Values estimated by a neural network for real and hypothetical materials:

## Ti10Mg7C6 (space group R3m)
ML-GGA-PBEsol results
formation enthalpy: -0.5 eV per atom

## hexagonal Ca<sub>6</sub>NiBi<sub>2</sub> (space group P-62m)
ML-r²SCAN+rVV10 results
G: 22 GPa

## amorphous Si55Al27La14Zr4 oxynitride with 20% N
ML-r²SCAN+rVV10 results
remark: a learned potential made the glass
mass density ρ<sub>m</sub>: 3.5 g cm⁻³

## amorphous Ta62Al20Bi12Ti6 oxide
ML-r²SCAN+rVV10 results
remark: a learned potential made the glass
modulus of elasticity: 90 GPa

## monoclinic Ac<sub>4</sub>N<sub>2</sub>Te<sub>2</sub>S (space group C2/m)
ML-r²SCAN+rVV10 results
electron band mass: 0.6 m_e

## trigonal ZrRhAu<sub>2</sub> (space group P-3c1)
ML-r²SCAN results
formation enthalpy: -0.6 eV per atom

## amorphous S<sub>0.48</sub>Sb<sub>0.3</sub>Ga<sub>0.22</sub>
an ML model of a learned potential results
ρ<sub>mass</sub>: 4.3 g cm⁻³

## Tl4GaBr5 (space group I4/mmm)
ML-r²SCAN+rVV10 results
estimated energy band gap: 2.0 eV

## hexagonal La<sub>3</sub>In(20-21) surface (space group P6<sub>3</sub>/mmc)
ML-GGA-PBEsol results
work function: 3.1 eV

## tetragonal ZrAg<sub>2</sub>P<sub>2</sub> (space group I4/mmm), Ag and P on each other's sites, charge: 0
ML-r²SCAN results
defect formation energy E<sub>form</sub> of a closely spaced antisite pair: 1.9 eV

## orthorhombic K<sub>2</sub>NaAgCl<sub>4</sub> (space group Imma), Ag and K on each other's sites, charge: 0
ML-r²SCAN+rVV10 results
defect formation energy E<sub>form</sub> of a closely spaced antisite pair: 0.1 eV

## cubic double perovskite Sr<sub>2</sub>ScTaO<sub>6</sub>
ML-r²SCAN results
r2SCAN-BTE orientationally averaged lattice thermal conductivity at 300 K in the isotopically pure limit: 4 W/m·K

## amorphous Ge4Ga7Te89
ML-r²SCAN+rVV10 results
remark: a learned potential made the glass
per-atom formation energy: 0.0 eV per atom

## Pnma Ni2Si(100) on Fm-3m CdO(100)
ML-r²SCAN+rVV10 with HSE06 band edges results
remark: this method failed a lab check
electron barrier height: -1.0 eV

## PtScAl (space group Pnma)
ML-r²SCAN results
estimated energy band gap: 0.0 eV

## orthorhombic Al<sub>2</sub>FeSbO<sub>7</sub> (space group Imma)
ML-r²SCAN+U results
G: 119 GPa

## tetragonal Li<sub>2</sub>BaSe<sub>2</sub> (space group I4/mmm)
ML-r²SCAN results
high-frequency dielectric constant ε<sub>∞</sub> (r2SCAN): 5.0

## tetragonal LaRhPN (space group P4/nmm)
ML-r²SCAN results
plasma frequency: 3.1 eV

## amorphous S<sub>0.58</sub>Te<sub>0.34</sub>As<sub>0.08</sub>
ML-r²SCAN+rVV10 results
remark: a learned potential made the glass
modulus of elasticity: 15 GPa

## amorphous In71Sn13Sb10Zn6 oxide
ML-r²SCAN results
remark: a learned potential made the glass
dielectric constant κ (static): 16

## amorphous Ti<sub>0.41</sub>Si<sub>0.29</sub>Ge<sub>0.16</sub>Zr<sub>0.14</sub>O<sub>x</sub>
ML-r²SCAN with HSE06's shift results
remark: a learned potential made the glass; this method failed a lab check
estimated optical gap E<sub>opt</sub> from Tauc extrapolation: 4.5 eV

## double-layer Pb<sub>5</sub>S<sub>2</sub>I<sub>6</sub>
ML-r²SCAN+rVV10 results
remark: this method failed a lab check
interlayer separation energy: 0.22 J m⁻²

## ZrN(001) covered by Rh(001)
ML-r²SCAN+rVV10 results
remark: this method failed a lab check
work of separation (WoS): 4.0 J m⁻²

## Hf6Zr12Ta8Ti9Ge5 (space group Pm)
ML-GGA-PBEsol results
intrinsic resistivity at 300 K: 170 uOhm cm